These calculated values have been blurred a little, so none is exact

* hexagonal BN, Mg on B's site next to N on B's site: approximate HSE06 energy of the +1/0 transition above the valence band top 1.83 eV
* β-Si3N4, nearest-neighbor pair of Hf at a Si site and C replacing a Si atom: approximate HSE06 position of the -2/-3 level above the VBM 4.98 eV
* 4H-SiC, nearest-neighbor pair of germanium at a silicon site and boron replacing a silicon atom: approximate HSE06 (remark: at or just beyond a band edge in HSE06) transition level above valence band (+1/0) -0.26 eV
* monoclinic HfO2, nearest-neighbor pair of interstitial N and Sn substituting for Hf: approximate HSE06 transition level above valence band (+1/0) 2.82 eV